Learned estimates of DFT results for materials that may not exist (not simulated directly).

Compound & Space group & System & Theory & Remark & Result \\
\hline
HoH2I & R-3m & - & ML-r²SCAN+rVV10 & - & E_form -1.1 eV per atom \\
Si(001) contacted by Sc5Si3, with interfacial Y & - & - & ML-r²SCAN with HSE06 band edges & this method failed a lab check & Schottky barrier Φn 0.1 eV \\
SrO2 & I4/mmm & - & ML-r²SCAN+rVV10 & - & modulus of elasticity in shear 48 GPa \\
LiBiSCl2 & Cmcm, orthorhombic & S vacancy & ML-DD-RSH-CAM & further charges may be stable & transition level ε(+1/0) measured from the VBM 2.4 eV \\
Al0.8125Ga0.1875As0.75P0.25/In0.25Al0.75As0.5P0.5 on GaAs0.625Sb0.375(110) & - & - & ML-HSE06 + SOC & this method failed a lab check & valence-band offset (first layer minus the second layer) 0.1 eV \\
NdLuSc2O6 & Pmn21, orthorhombic & - & ML-r2SCAN & - & bulk modulus B0 177 GPa \\
Cd3SiO5 & P4/nmm & Li on Cd's site & ML-r²SCAN with HSE06 band edges & further charges may be stable & transition level ε(0/−1) measured from the VBM 1.0 eV \\
CsNaPrNbO5 & P4/nmm, tetragonal & (001) slab & ML-r2SCAN & 4f levels left out & ionization potential (IP) 3.7 eV \\
Mg3HoRhO6 & R-3c, rhombohedral & - & ML-r2SCAN & - & ε(0) 17 \\
LiZnBeAlS4 & P-1, triclinic & - & ML-HSE06 & - & predicted energy gap 4.5 eV \\
Sr11VBi3AsO22 & C2/m, monoclinic & - & ML-HSE06 & - & predicted energy gap 1.9 eV \\
Na4ZnP2 & R-3m & - & ML-r²SCAN and r²SCAN+rVV10 & - & ε(0) 9 \\